Surrogate-model predictions

Within surrogate r2SCAN+rVV10, Pd3Sn(100) on a Bi2MoO6(110) substrate (remark: this method failed a lab check: work of separation) is found to have a work of separation of 1.19 J/m².
P63/mmc ZrNi3(10-11) on Cmcm KCuO2(110) was studied in surrogate r2SCAN+rVV10 (remark: this method failed a lab check: work of separation), where its work of separation equals 1.84 J/m².
CuAu3(111) on a MgTi2O5(001) substrate was studied in surrogate r2SCAN+rVV10 (remark: this method failed a lab check: work of separation), where its work of separation equals 0.82 J/m².
Within surrogate r2SCAN+rVV10, the interface between Pt3Sn(111) and BeO(11−20) (remark: this method failed a lab check: a work of adhesion's change between two substrates) is found to have a work of separation of 0.58 J/m².
Within surrogate r2SCAN+rVV10, Mg(0001) on a Zr3Te(101) substrate is found to have a work of separation of 1.61 J/m².
Within surrogate r2SCAN+rVV10, Cmcm ZrSi(111) on Pna21 ZnSiN2(010) (remark: this method failed a lab check: work of separation) is found to have a work of separation of 1.94 J/m².
LaMg3(111) on a SiC2N4(111) substrate was studied in surrogate r2SCAN+rVV10 (remark: this method failed a lab check: work of separation), where its work of separation equals 1.61 J/m².
hexagonal GaN(11-20) on a Ca3Ti2O7(100) substrate was studied in surrogate r2SCAN+rVV10, where its work of separation equals 2.35 J/m².
hexagonal CdS(10-10) on a HgCdO2(100) substrate was studied in surrogate r2SCAN+rVV10, where its work of separation equals 0.63 J/m².
TiGa3(101) on a Bi2Ir2O7(111) substrate was studied in surrogate r2SCAN+rVV10, where its work of separation equals 2.91 J/m².
NdGa2(10-12) on a cubic CdSe(110) substrate was studied in surrogate r2SCAN+rVV10 (remark: this method failed a lab check: work of separation), where its work of separation equals 1.45 J/m².
CrB(010) on a LuPd(111) substrate was studied in surrogate r2SCAN+rVV10, where its work of separation equals 3.37 J/m².
Within surrogate r2SCAN+rVV10, Be(0001) on a PtGe(001) substrate is found to have a work of separation of 2.17 J/m².
Within surrogate r2SCAN+rVV10, P63/mmc Ru(10-10) on F-43m BP(110) (remark: this method failed a lab check: work of separation) is found to have a work of separation of 3.75 J/m².
Cu3Al(021) on a CuMnAs(001) substrate was studied in surrogate r2SCAN+rVV10, where its work of separation equals 3.12 J/m².
Within surrogate r2SCAN+rVV10, PdSi(011) on an AgYTe2(101) substrate (remark: this method failed a lab check: work of separation) is found to have a work of separation of 1.05 J/m².